Estimates, from a fitted model

For each compound: ML-estimated static dielectric constant; ML-estimated band gap E_g [electron volts]
Ba2Sm0.25Ho0.75La0.018NbO6.036 41 3.8
K2PtI4 5.9 1.4
HoH₂IO₂ 11 4.4
SrGeSnO₅ 14 4.3
Ga₂Mn₂SiO₈ 12 2.8
monoclinic SrGd₂Pt₃O₁₀ (P2₁/m) 13 1.9
YbTiSbO6 22 3.6
AlSiSbO₆ 10 5.2
BeInSiO4(OH) 8 5.4
tetragonal CaEr₂Al₂O₇ (I4/mmm) 17 6.4
AlNdO₆Ti 22 3.4
Zn3SiSe5 10 2.9
Ge₃(BO₃)₄ 5.3 5.7
Ba₂MgTi₂O₇ 22 3.8
BaTiAs2O8 16 3.3
Li₂CdI₄ 6.8 3.9
K₆Mg₃Ti₃Ga₂O₁₅ 11 4.0
MgAs₂ 13 1.6
Ag₆NiO₄ 12 1.3
SrSn(GeO₃)₃ 9 4.6
Sr₂LaNbO₆ 33 4.0
RbZrSeClO5 9 4.6
Li₃GeHO₄ 6.2 6.0
Na₁.₂₁Ag₀.₇₉MoO₄ 8 3.4
BeLiSeO₄(ONa) 6.9 5.3
rhombohedral InAg₃S₃ (R3c) 15 1.7
Tl₄Ti₈TeO₂₁ 29 2.7
Ce₀.₉₆La₀.₀₄O₁.₉₅₅ 24 3.2
Si₀.₉Ge₀.₁O₂ 4.8 7.7
Sc(BO2)3 9 6.3
CePSe₄ 11 1.9
Er₆Lu₄Cu₄Te₃O₁₆ 17 1.9